Estimates, from a fitted model

ML-estimated direct energy gap [eV]:
CuAl5S8: 2.7
DyGa2As2P: 1.2
PbCl1.5Br0.5: 4.5
Tl2Eu3Ge2Se8: 1.6
BiS0.46Te0.54I: 1.1
Ba2N3SbZn4: 0.9
AsSi6: 1.4
As2Te2S: 0.8